Within ML-r2SCAN, Sr2BN2Cl (space group R-3m) is found to have an elastic constant (C11) of 87 GPa.

Within ML-r2SCAN shifted to the HSE06 gap with spin–orbit coupling, LiAlTlPoS (space group C2/c) is found to have a birefringence at 589 nm of 0.65.

Within ML-r2SCAN+rVV10 and r2SCAN, AgGaSnS4 (space group I-4) is found to have an electron polaron mass of 0.276 m_e.

Within ML-r2SCAN+rVV10, W3MoSe6O2 (space group P3m1) (at 300 K) is found to have a frequency below which heat is carried (90%) of 119 cm-1.

La3Y2Zr3Cu8 (space group R-3m) was studied in ML-r2SCAN, where its reflectance (450 nm) equals 46.8 %.

Within ML-r2SCAN+rVV10 with HSE06 band edges, Fm-3m TiN(100)/F-43m AlSb(100) (remark: this method failed a lab check) is found to have a hole barrier of 0.40 eV.

Rb2RaIrO4 (space group I-4m2) was studied in ML-r2SCAN shifted to the HSE06 gap, where its onset of direct absorption at 1 per μm equals 2.57 eV.

Within ML-r2SCAN+U shifted to the HSE06 gap, NH4FeBSb2O8(OH) (space group P2_1/c) is found to have an onset of direct absorption at 10 per μm of 4.32 eV.

Within ML-r2SCAN, Zr3InGa3 (space group C2/m) is found to have a permittivity at 633 nm (ε2) of 18.2.

Mg5Sb20Te12S8 (space group R3m) was studied in ML-r2SCAN, where its elastic constant (C13) equals 19 GPa.

Within ML-r2SCAN+rVV10, Ca2LaInN (space group P4/mmm) is found to have an elastic constant (C11) of 103 GPa.

C16H8F2Sb2O2 (space group P2_1/c) was studied in ML-r2SCAN+rVV10, where its distance to the next conduction band equals 0.00 eV.

Within ML-r2SCAN, IrPd5Pt2 (space group Pbam) is found to have an interband ε2 (0.5 eV) of 201.

K3As(SbO4)2 (space group P2_1/m) was studied in ML-r2SCAN+U, where its elastic constant (C11) equals 78 GPa.

Within ML-r2SCAN, ZnAl2SiSb4 (space group I-42m) is found to have a Young's modulus of 84 GPa.

Within ML-r2SCAN, CsPd15B2S2 (space group P-62m) is found to have a volume of 16.3 Å³ per atom.

glassy silicon yttrium oxynitride (Si0.85Y0.15O0.396N1.019) was studied in ML-r2SCAN with HSE06's shift (remark: a learned potential made the glass; this method failed a lab check), where its refractive index at 633 nm equals 1.971.

CuPd(110) on PtSi(011) (MnP structure) was studied in ML-r2SCAN+rVV10, where its spacing equals 1.68 Å.

Ba2ZnSn7 (space group P4mm) was studied in ML-r2SCAN, where its unscreened plasma energy of free electrons equals 5.23 eV.

AgAl2AsSe2 (space group I-4m2) was studied in ML-r2SCAN, where its largest shear thickness coupling k2 equals 0.5 %.

Within ML-r2SCAN, AgNbF6 (space group P-31c) is found to have a zero point energy of 46.1 meV/atom.

Within ML-r2SCAN+rVV10, Na2HgNiCl6 (space group I4/mmm) is found to have a Young's modulus of 30.9 GPa.

Zr2As3 (space group Cmcm) was studied in ML-r2SCAN, where its interband ε2 (1.25 eV) equals 20.2.

Within ML-r2SCAN, SrB2C2 (space group P4/mbm) is found to have a width of hyperbolic range of 0.001 eV.